Read every value below as a machine-learned estimate of what the stated method would give, not as a calculation or measurement. Some random noise has been added.

For a system consisting of Sb on Si's site next to interstitial Ti in diamond cubic Si (Fd-3m), the ML-estimated DFT-HSE06 association energy (positive = bound) for neutral defects is about 0.3 eV.
For the Al–Re complex (Al_i–Re_Si) in zinc-blende Si0.5Ge0.5 (alloy in an ordered configuration), the Eb for neutral pair from neutral constituents (positive means attraction) expected from ML-estimated DFT-HSE06 is 2.41 eV.
In the ML-estimated DFT-HSE06 description of the Ga–O complex (Ga_B–O_N) in hexagonal BN, the pairing energy (neutral defects, positive = bound) is about 2.1 eV.
Note on an interface between Zr and Ge (111) containing the Mo_i defect (remark: an idealized interface): segregation energy per atom (most stable interface position minus a position inside the semiconductor) with ML-estimated DFT-r2SCAN is -3.49 eV.
ML-estimated DFT-HSE06 puts the pair binding energy (neutral pair from neutral constituents, isolated defects minus complex) for Mg on Ge's site next to interstitial Cu in zinc-blende SiGe (F-43m, an ordered alloy) at 2.0 eV.
If ML-estimated r2SCAN+rVV10 is used for a layer of Sb (0001) on a substrate of ZnO (10-10) with S at 9.0 atoms per nm² sandwiched between them (remark: this method failed a lab check: a work of adhesion's change between two substrates), the resulting relaxed film-substrate work of separation is about 0.5 J/m².
Note on the Mo_i defect at the Si (110) face beneath a layer of WNi<sub>4</sub> (remark: an idealized interface): bulk-to-interface transfer energy (dopant energy at the best interface site minus that in the semiconductor) with ML-estimated DFT-r2SCAN is about -2.6 eV.
Going by ML-estimated r2SCAN+rVV10, the relaxed adhesion energy (work per area to split the interface, minimized over which surface keeps the impurity) for N-terminated Ta<sub>2</sub>N (-12-11) covered first with an amount of Cl equivalent to 0.17 ML and then with Li (110) (remark: this method has passed no lab check, and failed one on pairs that react) should be 2.0 J/m².
The value we adopt for the ML-estimated r2SCAN+rVV10 work of separation (relaxed, with the impurity staying on whichever surface gives the lower energy) of an overlayer of Zn (0001) on Ta<sub>2</sub>C (01-12) with Mg impurities at 9.9e14 cm⁻² at the buried interface (remark: this method has passed no lab check, and failed one on pairs that react) is about 2.01 J/m².
The short answer is that the ML-estimated DFT-HSE06 binding energy (positive if they attract) (between neutral defects) for As on O's site next to B on Al's site in theta-Al2O3 (C2/m) is 0.2 eV.
We report the ML-estimated r2SCAN+rVV10 relaxed separation work (lower of the values for leaving the impurity on the film or on the substrate) for CaO (001) covered first with B at 8.8 atoms per nm² and then with Cu (111) (remark: this method failed a lab check: a work of adhesion's change between two substrates) as about 1.7 J/m².
